Within ML-r2SCAN+rVV10, RaMn2As2 [I4/mmm] is found to have a single-crystal elastic constant C12 of 19 GPa.
Within ML-DFT (r2SCAN), Ca2La2Pd3 [R-3m] is found to have a single-crystal elastic constant C12 of 41 GPa.